Output of a DFT surrogate for real and hypothetical materials (not calculations).

Formula; Method; Remark; Work of separation per unit area [J m-2]
tetragonal MnGa (001)/monoclinic Zn3Mo2O9 (001); ML-r2SCAN+rVV10; this method failed a lab check; 1.79